Machine-learning estimates, not calculations

| Formula | Theory | Remark | Work of separation [J/m^2] |
|---|---|---|---|
| La(001) on MoO2(010) (tugarinovite structure) | surrogate r²SCAN+rVV10 | this method has passed no lab check, and failed one on pairs that react | 3 |
| Al(111) on a B-terminated MgB₂(101̄4) (aluminium diboride type) substrate | surrogate r²SCAN+rVV10 | this method has passed no lab check, and failed one on pairs that react | 1.7 |
| Mo₃B₂(100) [P4/mbm]/VN(100) [Fm3̄m] | surrogate r²SCAN+rVV10 | - | 3.2 |
| R-3m KSmS2(0001) on I222 Ag2BaSnS4(010) | surrogate r²SCAN+rVV10 | - | 0.3 |
| I4/mmm VNi3(001) on Pm-3m VRh3(100) | surrogate r²SCAN+rVV10 | - | 5.4 |
| I4/m Ti4O5(001) on P-62m Pt2Ge(10-11) | surrogate r²SCAN+rVV10 | - | 2.6 |
| Fm-3m Rh2P(110) on Pnma YScO3(110) | surrogate r²SCAN+rVV10 | this method failed a lab check: work of separation | 1.1 |
| Pm-3n Nb3Ge(110) on F-43m GaAs(110) | surrogate r²SCAN+rVV10 | this method failed a lab check: work of separation | 3 |
| WC(101̄0) [P6̄m2]/KLaTe₂(101̄1) [R3̄m] | surrogate r²SCAN+rVV10 | this method failed a lab check: work of separation | 0.5 |
| YGa₂(101̄1) [P6/mmm]/Ge(110) [Fd3̄m] | surrogate r²SCAN+rVV10 | this method failed a lab check: work of separation | 2.1 |
| In(101) on a LaInO₃(010) (orthorhombic perovskite type) substrate | surrogate r²SCAN+rVV10 | this method failed a lab check: a work of adhesion's change between two substrates | 2 |
| SrAg₅(0001) [P6/mmm]/BaHfN₂(001) [P4/nmm] | surrogate r²SCAN+rVV10 | this method failed a lab check: work of separation | 0.8 |